Estimates, from a fitted model

Columns: ML-estimated band gap [electronvolts]; ML-estimated Debye θ [K]
Ag2HgSiS4 2.20, 210
Zn2In2Se5 1.98, 210
Rb4Ge3B3.6Sc2.4O17 5.21, 470
Cu1.94Ag0.06TeS3 [Pnma] 1.29, 260
Cs2MgSi3Se8 2.90, 160
beryllium strontium bromide (Be0.95Sr0.05Br2) 6.47, 160
palladium silver sulfide (PdAg3S4) 0.97, 180
Cu0.54Ag0.135Ga0.62Ge0.365S2 2.35, 310
ZrP2S7 2.23, 230
mercury calcium iodide (HgCa0.08I1.92) 2.37, 93
V0.92Te0.08O2 [Pnma] 1.09, 490
cesium lutetium zinc telluride (Cs2Lu2ZnTe5) 1.87, 140
beryllium magnesium selenide (BeMg3Se4) 4.33, 290
aluminum gallium vanadium oxide (Al0.8Ga0.2VO4) 3.20, 580
Si0.2Ge0.8Se2 2.24, 190
NaInS0.4Se1.6 2.63, 230